Surrogate-model predictions

At the estimated HSE06 hybrid DFT level, nitrogen at the germanium position neighboring aluminum at the silicon position (N_Ge–Al_Si) in zinc-blende Si₀.₅Ge₀.₅ (chemically ordered alloy) shows a binding energy E_b ((Al_Si–N_Ge) (q = 0) formed from Al_Si (q = -1) + N_Ge (q = +1), energy cost of separating the pair) of 1.29 eV.
According to ML-predicted HSE06 hybrid DFT, a hydrogen interstitial neighboring scandium at the silicon position (Hᵢ–Sc_Si) in 4H-CSi has a binding energy E_b (neutral defects, energy cost of separating the pair) of 3.55 eV.